Estimated by a model fitted to DFT

Task: estimate the estimated HSE06 result for a complex of the Nb-on-Ge substitution and the Mg_Ge substitutional defect at nearest-neighbour separation in rutile GeO2.
Answer: fixed-charge binding energy for Mg_Ge(0) + Nb_Ge(+1) → Mg_Ge–Nb_Ge(+1) 0.5 eV

Task: estimate the estimated HSE06 result for the I_As-Te_As pair in zinc-blende BAs.
Answer: energy lowering upon pairing, I_As(0) + Te_As(+1) → I_As–Te_As(+1) 0.01 eV

Task: estimate the surrogate HSE06 result for a nearest-neighbor pair of a tin atom occupying a zinc site and aluminum replacing a zinc atom in crystalline InGaZnO4, with Ga and Zn ordered in rows (remark: shallow levels aren't counted).
Answer: (+3/+2) level measured from the valence band maximum 2.73 eV

Q: What does surrogate HSE06 give for the 0 state of Sn on interstitial sites in YF3 (Pnma) (orthorhombic)?
A: The migration barrier is 0.62 eV.

Q: What does ML-predicted r2SCAN give for vacancy-mediated Ga_C (V_C partner) in TaC (rock-salt)?
A: The migration enthalpy is 4.41 eV.

Task: estimate the estimated r2SCAN result for diffusing Se interstitials in the +2 charge state in silicon.
Answer: activation energy for migration 1.56 eV

Task: estimate the ML-estimated HSE06 result for a zirconium atom occupying an indium site paired with a Co_i interstitial in zinc-blende InP (F-43m).
Answer: binding energy (positive if they attract) (Fermi level at the valence band's top) -0.55 eV

Task: estimate the ML-HSE06 result for a nearest-neighbor pair of sodium at a silicon site and arsenic on the oxygen site in α-quartz SiO2 (remark: shallow levels aren't counted).
Answer: ε(-3/-4) measured down from the conduction band edge 1.28 eV